Estimates, from a fitted model

For each compound: ML-estimated melting point T_m [K]; ML-estimated formation enthalpy [eV/atom]; ML-estimated volume per atom [Å³]; ML-estimated Debye temperature [K]; ML-estimated compression modulus [GPa]
Hf₀.₃Zr₀.₇Ti: 1735 -0.06 20.3 271 96
Al₆Ca₃Na₈O₁₈Pb: 1548 -2.7 13.28 464 78
lanthanum gallium garnet: 1933 -2.9 13.28 452 138
Ti9MnSi3C7: 2275 -0.8 11.76 727 183
K₃CeBr₆: 910 -2.1 36.9 151 15.3
HfIr₂ (Fd3̄m): 2829 -0.71 16.35 289 273
Ni₀.₅₁V₀.₄₉: 1631 -0.13 12.15 440 186
TiSnF₆: 689 -3.1 14.13 275 35.3
Li₂MgSnS₄: 1214 -1.2 22.1 316 39.0
Li₃AuBr₆: 576 -1.1 25.7 148 18.8
Ge₂I: 750 -0.14 29.1 188 26.1
NaSb(ZrS₃)₂: 1233 -1.4 23.1 258 36.2
RbCaI3: 845 -1.8 42.6 125 13.8
indium(I) fluoride: 653 -1.8 20.0 194 23.7
Ta₅Ge₃: 2445 -0.40 16.50 346 209
Ta₇Ti: 2736 -0.02 18.02 252 181
K₂SeI₆: 658 -0.69 39.9 113 14.0
FePdSi: 1349 -0.44 13.09 346 168
BaCd₃F₈: 1277 -2.9 14.34 295 76
ZnTe₂ (P3̄m1): 968 -0.32 27.8 194 41.4
Ba4N3Te2: 1265 -1.1 29.3 174 37.5
DyEuSi: 1772 -0.67 27.1 235 49.7
AlNdRh: 1508 -0.8 20.0 234 95
Ga₃Te₂AgSb₂: 973 -0.27 28.8 221 49.3